Approximate values: calculated results with some random noise added.

We consider Ta on Hf's site next to interstitial H in monoclinic HfO2 (P21/c), for which the approximate DFT-HSE06 association energy for (Ta<sub>Hf</sub>–H<sub>i</sub>)[+2] from Ta<sub>Hf</sub>[+1] + H<sub>i</sub>[+1] (> 0 is attractive) is about -0.18 eV.
Checked the approximate DFT-HSE06 dopant energy at the interface relative to that in bulk GaAs for scandium sitting on aluminum or gallium sites where the Al<sub>0.25</sub>Ga<sub>0.75</sub>As layer meets the underlying GaAs(001) (1.56×10¹⁴ per cm²) and got about -0.07 eV.
Approximate r²SCAN+rVV10 with HSE06 band edges puts the conduction-band edge of BaO above that of SiC for cubic BaO(100)/SiC(100) (F-43m) at 2.07 eV.
[approximate DFT-r2SCAN] The E<sub>rel</sub> (P site, In<sub>0.5</sub>Ga<sub>0.5</sub>P atomic layer 2, main interface site = 0) for tellurium sitting on arsenic or phosphorus sites where the In<sub>0.5</sub>Ga<sub>0.5</sub>P layer meets the underlying GaAs(001) (1.56×10¹⁴ per cm²) is about 0.04 eV.
In the case of the Sb–Sb complex (Sb<sub>Si</sub>–Sb<sub>Si</sub>) in Si, the association energy for n-type limit, E<sub>F</sub> = E<sub>c</sub> (> 0 is attractive) from approximate DFT-HSE06 is -0.16 eV.
The electron injection barrier shift obtained with approximate r²SCAN (VASP, relaxed) for the aluminum dopant occupying germanium site 4, surrounded by 2 Ti, 3 Ge and 1 Si, in the film of an a-Ti<sub>0.33</sub>(Si,Ge)0.67-on-Si<sub>0.5</sub>Ge<sub>0.5</sub> contact (sample 4) is about 0.06 eV.
The value we adopt for the approximate DFT-r2SCAN energy of the highest-lying transition state in which the impurity atom moves of migration of the Y<sub>Ga</sub>–V<sub>Ga</sub> pair in Ga1 N1 (3- charge state) is 0.5 eV.
This section concerns Bi in place of As at the interface of In0.25Ga0.75As on GaAs(001) (0.78×10¹⁴ per cm²), whose dopant energy at the interface relative to that in bulk GaAs in approximate DFT-r2SCAN is 0.03 eV.
Entry for Bi incorporated on Ge or Si sites at the boundary between the Ge layer and the underlying Si(001) (0.84×10¹⁴ per cm²): approximate DFT-r2SCAN dopant segregation energy (interface minus Si bulk) = 0.1 eV.
The entry for the O–O complex (O<sub>F</sub>–O<sub>F</sub>) in fluorite CaF<sub>2</sub> records the approximate DFT-HSE06 (0/-2) transition level below the conduction band as about 3.80 eV.
